ML-r2SCAN predicts that Th3Cd2PCl13 [R-3m] has a formation energy from the elements of -2.08 eV per atom.
ML-r2SCAN predicts that ReNi3B6W4 [Imm2] has a formation energy from the elements of -0.34 eV per atom.
ML-r2SCAN gives Sc2Mg2Ca15 [R-3m] a formation energy from the elements of 0.06 eV per atom.
ML-r2SCAN predicts that Mg2Sc15Al6 [P4/mmm] has a formation energy from the elements of -0.24 eV per atom.
ML-r²SCAN+rVV10 predicts that CsCu3S2 [P-3m1] has a formation energy from the elements of -0.59 eV per atom.
ML-r²SCAN+rVV10 gives CsHf10Te4 [P4/mmm] a formation energy from the elements of -0.54 eV per atom.
ML-r2SCAN predicts that Mg5Rh2Li [Pbam] has a formation energy from the elements of -0.31 eV per atom.
ML-r2SCAN predicts that Y5Al2In3Ni2Mo2 [Cm] has a formation energy from the elements of -0.42 eV per atom.